Properties predicted by machine learning (not first-principles results):

Q: What does ML-HSE06 + spin-orbit coupling give for In0.9375Al0.0625As/GaAs0.8125Sb0.1875 on InAs0.375P0.625(001) (remark: this method failed a lab check)?
A: The VBO (In0.9375Al0.0625As relative to GaAs0.8125Sb0.1875) is -0.29 eV.

Task: estimate the ML-HSE06 + spin-orbit coupling result for the In0.25Al0.5625Ga0.1875As/In0.6875Ga0.3125As0.8125P0.1875 heterojunction on In0.9375Ga0.0625P(001) (remark: this method failed a lab check).
Answer: VBO (In0.25Al0.5625Ga0.1875As relative to In0.6875Ga0.3125As0.8125P0.1875) -0.21 eV

Task: estimate the ML-HSE06 + spin-orbit coupling result for the CdSSe (12.5% Se)/In0.125Ga0.875P0.625Sb0.375 heterojunction on InP(001) (remark: this method failed a lab check).
Answer: VBO (CdS0.875Se0.125 relative to In0.125Ga0.875P0.625Sb0.375) -1.52 eV

Q: What does ML-HSE06 + spin-orbit coupling give for the CdSe/HgCdSe (68.75% Hg) heterojunction on Zn0.125Cd0.875Se(001) (remark: this method failed a lab check)?
A: The VBO (CdSe relative to Hg0.6875Cd0.3125Se) is -0.41 eV.

Task: estimate the ML-HSE06 + spin-orbit coupling result for the Al0.5Ga0.5P0.5625Sb0.4375/InAlP (81.25% In) heterojunction on InP(110) (remark: this method failed a lab check).
Answer: VBO (Al0.5Ga0.5P0.5625Sb0.4375 relative to In0.8125Al0.1875P) 0.60 eV

Task: estimate the ML-HSE06 + spin-orbit coupling result for the AlSb/InGaSb (31.25% In) heterojunction on In0.375Al0.625As(001) (remark: this method failed a lab check).
Answer: VBO (AlSb relative to In0.3125Ga0.6875Sb) -0.58 eV

Q: What does ML-HSE06 + spin-orbit coupling give for the HgMgSe (50% Hg)/InAs0.1875P0.75Sb0.0625 heterojunction on GaSb(110) (remark: this method failed a lab check)?
A: The VBO (Hg0.5Mg0.5Se relative to InAs0.1875P0.75Sb0.0625) is -0.70 eV.

Q: What does ML-HSE06 + spin-orbit coupling give for the InGaAs (87.5% In)/In0.125Al0.625Ga0.25As0.5Sb0.5 heterojunction on InP(001) (remark: this method failed a lab check)?
A: The VBO (In0.875Ga0.125As relative to In0.125Al0.625Ga0.25As0.5Sb0.5) is -0.06 eV.